These calculated values have been blurred a little, so none is exact

m-ZrO2, complex of Si on the Zr sublattice and an extra F atom between lattice sites at nearest-neighbour separation by approximate HSE06 (remark: Si_Zr–F_i(+1) can rearrange into a lower defect; Si_Zr–F_i can rearrange into a lower defect; the host may rearrange around Si_Zr–F_i(+1); the host may rearrange around Si_Zr–F_i(+2)) → position of the +2/+1 level above the VBM 0.27 eV